Estimates for ideal, clean interfaces

compound	functional	remark	ideal work of separation [J/m2]
cubic Pd13Te3(100)/zinc-blende AlSb(100) interface	surrogate r2SCAN+rVV10	this method failed a lab check: work of separation	2.82
bcc Nb(110)/monoclinic Zn2V2O7(110) interface	surrogate r2SCAN+rVV10	this method failed a lab check: work of separation	2.86
tetragonal YSi2(001)/NiAs-type RhTe(10-10) interface	surrogate r2SCAN+rVV10	-	1.75
Pm-3m SrMg(110) on C2/c Ta6S(10-1)	surrogate r2SCAN+rVV10	-	1.86
tetragonal TiAlN2(001) [rock salt (100)]/hexagonal AlN(10-10) interface	surrogate r2SCAN+rVV10	this method failed a lab check: work of separation	2.77
tetragonal MnPd(110)/cubic CaTe(100) interface	surrogate r2SCAN+rVV10	this method failed a lab check: work of separation	1.09
P63/mmc Os(10-11) on Pm-3m HfIr3(110)	surrogate r2SCAN+rVV10	-	5.68
cubic Cu3Au(111)/cubic LaZn(111) interface	surrogate r2SCAN+rVV10	-	2.57
cubic TbHg(110)/hexagonal MoC(10-10) interface	surrogate r2SCAN+rVV10	-	3.35
trigonal SiTe2(10-10)/orthorhombic K2Se3(110) interface	surrogate r2SCAN+rVV10	this method failed a lab check: work of separation	0.28
P63/mmc Zr(10-11) on P6/mmm TaB2(10-12)	surrogate r2SCAN+rVV10	-	5.2
L21 Co2FeAl(110)/cubic RbGeI3(100) interface	surrogate r2SCAN+rVV10	this method failed a lab check: work of separation	1.49